Surrogate-model predictions

Q: What does ML-predicted HSE06 give for one Mn atom in place of a host Al atom and B at a site normally held by Al side by side in α-Al2O3?
A: The reaction energy gain for B_Al(-2) + Mn_Al(-1) → B_Al–Mn_Al(-3) is 0.22 eV.